Surrogate-model predictions for possibly hypothetical materials (not first-principles results)

ML-r2SCAN+rVV10 with HSE06 band edges run on ZrS₂ monolayer supported on Rh(100) (remark: this method failed a lab check) finished: electron barrier = 0.68 eV
ML-r2SCAN+rVV10 with HSE06 band edges run on SnSe monolayer supported on HfSiS (remark: this method failed a lab check) finished: electron barrier = 1.30 eV
ML-r2SCAN+rVV10 with HSE06 band edges run on BiOI monolayer supported on graphite (remark: this method failed a lab check) finished: electron barrier = -0.15 eV
ML-r2SCAN+rVV10 with HSE06 band edges run on Sb₂Te₃ monolayer supported on Ti₂CCl₂ (remark: this method failed a lab check) finished: electron barrier = 0.23 eV
ML-r2SCAN+rVV10 with HSE06 band edges run on ZrNCl monolayer supported on PtTe (remark: this method failed a lab check) finished: electron barrier = 0.29 eV
ML-r2SCAN+rVV10 with HSE06 band edges run on HfSe₂ monolayer supported on Ir(100) (remark: this method failed a lab check) finished: electron barrier = 0.46 eV
ML-r2SCAN+rVV10 with HSE06 band edges run on monolayer InSe on Rh(100) (remark: this method failed a lab check) finished: electron barrier = 0.70 eV
ML-r2SCAN+rVV10 with HSE06 band edges run on Sb₂Te₃ monolayer supported on Cd(101̄0) (remark: this method failed a lab check) finished: electron barrier = -0.24 eV
ML-r2SCAN+rVV10 with HSE06 band edges run on monolayer GaTe on NiAl(110) (remark: this method failed a lab check) finished: electron barrier = 0.57 eV
ML-r2SCAN+rVV10 with HSE06 band edges run on WS₂ monolayer supported on Os(0001) (remark: this method failed a lab check) finished: electron barrier = 0.74 eV
ML-r2SCAN+rVV10 with HSE06 band edges run on PtS₂ monolayer supported on RhTe₂ (remark: this method failed a lab check) finished: electron barrier = 0.88 eV
ML-r2SCAN+rVV10 with HSE06 band edges run on GeSe monolayer supported on Ag(110) (remark: this method failed a lab check) finished: electron barrier = 0.74 eV
ML-r2SCAN+rVV10 with HSE06 band edges run on BiOI monolayer supported on Zr(0001) (remark: this method failed a lab check) finished: electron barrier = -0.71 eV
ML-r2SCAN+rVV10 with HSE06 band edges run on monolayer GaSe on Ru(10-10) (remark: this method failed a lab check) finished: electron barrier = 0.97 eV
ML-r2SCAN+rVV10 with HSE06 band edges run on MoSSe monolayer (S side down) supported on Cu₃Au(111) (remark: this method failed a lab check) finished: electron barrier = 0.39 eV
ML-r2SCAN+rVV10 with HSE06 band edges run on PdS₂ monolayer supported on Ni(100) (remark: this method failed a lab check) finished: electron barrier = 0.80 eV
ML-r2SCAN+rVV10 with HSE06 band edges run on ZrNCl monolayer supported on Sn(101) (remark: this method failed a lab check) finished: electron barrier = 0.18 eV
ML-r2SCAN+rVV10 with HSE06 band edges run on α-In₂Se₃ monolayer (tetrahedral In down) supported on Pd(110) (remark: this method failed a lab check) finished: electron barrier = 0.51 eV
ML-r2SCAN+rVV10 with HSE06 band edges run on WSi₂N₄ monolayer supported on VN(100) (remark: this method failed a lab check) finished: electron barrier = 0.68 eV
ML-r2SCAN+rVV10 with HSE06 band edges run on GeS monolayer supported on Sn(100) (remark: this method failed a lab check) finished: electron barrier = 1.02 eV
ML-r2SCAN+rVV10 with HSE06 band edges run on Bi₂Te₃ monolayer supported on Bi(011̄2) (remark: this method failed a lab check) finished: electron barrier = -0.65 eV
ML-r2SCAN+rVV10 with HSE06 band edges run on PtS₂ monolayer supported on Pd(100) (remark: this method failed a lab check) finished: electron barrier = 1.23 eV
ML-r2SCAN+rVV10 with HSE06 band edges run on GaSe monolayer supported on TiC(100) (remark: this method failed a lab check) finished: electron barrier = 1.04 eV
ML-r2SCAN+rVV10 with HSE06 band edges run on monolayer GeS on In(001) (remark: this method failed a lab check) finished: electron barrier = 0.85 eV
ML-r2SCAN+rVV10 with HSE06 band edges run on monolayer Sb2Te3 on MoSi2(110) (remark: this method failed a lab check) finished: electron barrier = -0.24 eV
ML-r2SCAN+rVV10 with HSE06 band edges run on monolayer HfS2 on Nb(110) (remark: this method failed a lab check) finished: electron barrier = 0.44 eV
ML-r2SCAN+rVV10 with HSE06 band edges run on TiS₃ monolayer supported on Nb(110) (remark: this method failed a lab check) finished: electron barrier = -0.07 eV
ML-r2SCAN+rVV10 with HSE06 band edges run on monolayer MoSi2N4 on Sc(0001) (remark: this method failed a lab check) finished: electron barrier = -0.17 eV
ML-r2SCAN+rVV10 with HSE06 band edges run on ZrSe₂ monolayer supported on Ir(110) (remark: this method failed a lab check) finished: electron barrier = 0.48 eV
ML-r2SCAN+rVV10 with HSE06 band edges run on monolayer ZrSe2 on Tl(10-10) (remark: this method failed a lab check) finished: electron barrier = 0.21 eV
ML-r2SCAN+rVV10 with HSE06 band edges run on SnS monolayer supported on HfN(100) (remark: this method failed a lab check) finished: electron barrier = 0.52 eV
ML-r2SCAN+rVV10 with HSE06 band edges run on monolayer InSe on RuAl(110) (remark: this method failed a lab check) finished: electron barrier = 0.84 eV